Estimated by a model fitted to DFT

According to ML-estimated r²SCAN+rVV10, P63/mmc Ti3Al(10-10) on P63/mmc Hf(0001) has a work of separation per unit area of 4.16 J/m2.

At the ML-estimated r²SCAN+rVV10 level, TbN(100) with a BaBr2(100) overlayer shows a work of separation per unit area of 0.4 J/m2.

At the ML-estimated r²SCAN+rVV10 level, Im-3m Fe(110) on Cmcm Pd3S(111) shows a work of separation per unit area of 3.35 J/m2.

At the ML-estimated r²SCAN+rVV10 level, Pm-3m VIr3(111) on Fm-3m Ca(100) shows a work of separation per unit area of 2.71 J/m2.

According to ML-estimated r²SCAN+rVV10, Ta(110) on top of W-ended WC(0001) (remark: this method has passed no lab check, and failed one on pairs that react) has an interface separation energy of 5.59 J/m2.

At the ML-estimated r²SCAN+rVV10 level, ZnTe(110) with a HfH2(101) overlayer (remark: this method failed a lab check: work of separation) shows a work of separation per unit area of 0.88 J/m2.

According to ML-estimated r²SCAN+rVV10, trigonal La2O3(0001) with an YF3(101) overlayer has a work of separation per unit area of 1.24 J/m2.

According to ML-estimated r²SCAN+rVV10, PtSb(10-10) with a LaCuO3(01-12) overlayer has a work of separation per unit area of 2 J/m2.

At the ML-estimated r²SCAN+rVV10 level, Im-3m Ra(110) on Pnma TiB(001) shows a work of separation per unit area of 1.65 J/m2.

At the ML-estimated r²SCAN+rVV10 level, trigonal SiO2(10-10) with an AgScO2(11-20) overlayer shows a work of separation per unit area of 2.39 J/m2.

At the ML-estimated r²SCAN+rVV10 level, Ta3N5(110) with a B13C2(01-12) overlayer (remark: this method failed a lab check: work of separation) shows a work of separation per unit area of 2.75 J/m2.

According to ML-estimated r²SCAN+rVV10, Pm-3m YbPd(111) on P4/mmm TiAl(001) has a work of separation per unit area of 3.32 J/m2.